Read every value below as a machine-learned estimate of what the stated method would give, not as a calculation or measurement. Some random noise has been added.

Q: What is the ML-predicted HSE06 defect binding energy (pair and separate parts all uncharged, positive means bound) for silicon containing an extra Cu atom between lattice sites and Fe on a host lattice site as nearest neighbours? A: 2.1 eV.
The value we adopt for the ML-predicted HSE06 pair binding energy of a pair of adjacent defects in SiGe (F-43m) comprising the Sb-on-Ge substitution and interstitial H (remark: all defects neutral) is 0.5 eV.
For the first-neighbour pair formed by a single Co atom replacing W and a vacancy on the Se sublattice in monolayer WSe2, ML-predicted HSE06 gives the defect-pair binding energy (all species neutral, positive for attraction) as 1.7 eV.
Note that the ML-predicted HSE06 incremental binding energy (separate cluster and interstitial minus the combined complex, all neutral) for the complex formed when interstitial H joins a cluster of one Sb substituted next to a vacancy in Si is 2.30 eV.
As for Mo(110) bonded to Sc2O3(110) (bixbyite structure) with F at a coverage of 1/3 ML in between (remark: this method failed a lab check: a work of adhesion's change between two substrates), the relaxed work of separation with ML-predicted r2SCAN+rVV10 comes out at 1.76 J/m2.
Question: For the nearest-neighbour pair of Nb substituting for Ga and the S-on-O substitution in Ga2O3 (C2/m), what is the pair binding strength (energy by which the neutral pair lies below its separate neutral constituents) in ML-predicted HSE06? Answer: about -1.1 eV.
In this work, the total binding energy for a vacancy with one Si and one Al on neighbouring lattice sites in Ge (Fd-3m) (remark: all defects neutral) at the ML-predicted HSE06 level is 0.83 eV.
For the Sc interstitial immediately neighbouring one P atom in place of a host O atom in hexagonal La2O3, we find the ML-predicted HSE06 binding energy (neutral pair relative to its separate neutral parts, positive if bound) to be 3.5 eV.
ML-predicted r2SCAN | an interface between amorphous Mg0.8Al0.2O1.1 and Si(001) containing one Hf atom in an interstitial position (remark: an idealized interface; a learned potential made the glass) | segregation energy per atom (most stable interface position minus a position inside the semiconductor) | -0.14 eV
The ML-predicted r2SCAN prediction for the film-substrate work of separation (including relaxation, with the impurity remaining on the surface where it is more stable) of the Sn(100)/LiTaO3(10-10) (lithium niobate structure) interface after the addition of 4.3 atoms of H per square nanometre (remark: not checked against measurements) is 0.04 J/m2.
The ML-predicted r2SCAN solute segregation energy (energy with the dopant at its preferred interface site less that with it in the semiconductor) for the Al interstitial at the Ge(001) face beneath a layer of Ru (remark: an idealized interface) is -2.49 eV.
Within the ML-predicted HSE06 approximation, the binding energy (cost of moving the two defects far apart, all species neutral) for Si (Fd-3m) with the Ge-on-Si substitution sitting right next to one Pd atom in an interstitial position takes the value about 0.1 eV.
In the case of a vacancy on the As sublattice paired with the Cr_Al substitutional defect at nearest-neighbour distance in zinc-blende AlAs, the pairing energy (isolated neutral defects minus neutral pair, positive if bound) from ML-predicted HSE06 is 0.5 eV.
